# Machine-learning estimates for materials that may not exist

When Ba₂N₈Si₅ in Pmn2₁, No. 31 is calculated with ML-r²SCAN, the αel is 24.6 Å³ per formula unit.
When Gd₄O₂₀SiW₄ in C2/m, No. 12 is calculated with ML-HSE06, the αel is 42.1 Å³ per formula unit.
When RbAuSe3 in C2/c is calculated with ML-HSE06, the αel is 22.3 Å³ per formula unit.
When P₁₅S₂ in Pc, No. 7 is calculated with ML-HSE06, the αel is 64.7 Å³ per formula unit.